ordered Zr₀.₇₅Ti₀.₂₅O₂ (space group No. 215) by ML-r²SCAN + SOC → spin-orbit-induced spin splitting in the valence band 0.00 meV